ML-r2SCAN with HSE06 band edges gives a phosphorus-site vacancy in Ca2Si2As3P (C2, no. 5) (remark: further charges may be stable) a trap level E_t − E_v (-/0) of 0.99 eV.
ML-r2SCAN gives Fe(BH4)2 (P-4n2, no. 118) an effective mass of holes of 21.2 m_e.
ML-r2SCAN+rVV10 predicts that amorphous C59H41 at 1.807 g/cm³ (remark: a learned potential made the glass) has an elastic modulus of 115 GPa.
ML-r2SCAN+rVV10 predicts that a TlPb2SbSe4(101) slab (P4/mmm, no. 123) has a surface energy γ of 0.34 J/m2.
ML-r2SCAN gives the cobalt zinc silicide CoZn2Si (F-43m, no. 216) an estimated bandgap energy of 0.00 eV.
ML-HSE06 gives a NbIn2AgP2H2O12(01-1) slab (P1, no. 1) (from the bulk band edges) a VBM depth below vacuum of 7.70 eV.
ML-PBEsol predicts that the cobalt rhodium gallium germanide Co2RhGaGe2 (Cmmm, no. 65) has a ΔE_f of -0.35 eV/atom.
ML-r2SCAN predicts that NaCu3TiS4 (P-43m) (temperature: 300) has an isotope-pure κ_ph at room temperature, averaged over directions (BTE, r2SCAN) of 2.26 W m⁻¹ K⁻¹.